A fitted model's guesses for materials that may not exist

Task: estimate the ML-r²SCAN result for a neutral Mn-site vacancy in Ta6Mn16NbW (space group R3m) (manganese chemical potential at its upper limit).
Answer: defect formation enthalpy ΔHf 1.80 eV